Estimates, from a fitted model

ML-estimated bandgap [eV]
ErCoW2O9 is 2.42
Cs2AgPS4 is 2.77
Y3O4F is 6.24
Ba3MoN4 is 2.04
Cu0.8Co0.2Se3I is 1.28
Mg2Mn5V4Se17 is 0.73
Ag2Mg3Se4 is 2.19
ScAsN2 is 2.10